These calculated values have been blurred a little, so none is exact.

Here the pairing energy for (Ti_Hf-O_i)^{-6} from Ti_Hf^{-2} + O_i^{-2} + 2 e⁻ (energy released on pairing) for a complex of Ti substituting for Hf and the O self-interstitial in HfO2 (Pca21, orthorhombic) (remark: Ti_Hf–O_i(-6) may not be converged) is given by approximate HSE06 as about 0.1 eV.
The value we adopt for the approximate HSE06 pairing energy for Fermi level at the conduction band minimum (energy released on pairing) of C on O's site next to a vacancy of O in α-quartz SiO2 (P3221) (remark: C_O–v_O(-2) has rearranged away from the named sites) is about 1.2 eV.
For the pairing energy for Fermi level at the valence band maximum (energy released on pairing) for a complex of Al substituting for Si and Si on the Hf site in HfSiO4 (I41/amd, tetragonal) (remark: Al_Si–Si_Hf can rearrange into a lower defect; the host may rearrange around Al_Si–Si_Hf(+2); the host may rearrange around Si_Hf(+2)), the approximate HSE06 value is about 0.47 eV.
For a system consisting of a complex of a F vacancy and a F vacancy in alpha-CaF2, the approximate HSE06 pairing energy for (V_F-V_F)^{+1} from V_F^{0} + V_F^{+1} (energy released on pairing) is about 0.33 eV.
Next is Mg on In's site next to a vacancy of In in bixbyite In2O3 (Ia-3) (remark: Mg_In–v_In(-4) may not be converged), where approximate r²SCAN puts the pairing energy for (Mg_In-V_In)^{-4} from Mg_In^{-1} + V_In^{-3} (energy released on pairing) at -1.07 eV.
This section concerns a complex of Mg substituting for Zn and W substituting for In in InGaZnO4 (P2/m, monoclinic, ordered mixed crystal), whose pairing energy for (Mg_Zn-W_In)^{+2} from Mg_Zn^{0} + W_In^{+2} (energy released on pairing) in approximate r²SCAN is -0.27 eV.
Q: What is the approximate HSE06 pairing energy for Fermi level in the middle of the gap (energy released on pairing) for a complex of an Al vacancy and an O vacancy in theta-Al2O3 (remark: v_Al(-3) may not be converged)? A: about 4.44 eV.
Our approximate HSE06 estimate of the pairing energy for Fermi level in the middle of the gap (energy released on pairing) for a complex of Zn substituting for Cu and a Cu vacancy in cuprite Cu2O is about 1.32 eV.
Result for F on O's site next to W on Hf's site in HfZrO4 (Pc, an ordered alloy), approximate PBE0 level, pairing energy for (F_O-W_Hf)^{+3} from F_O^{+1} + W_Hf^{+2} (energy released on pairing): -0.6 eV.
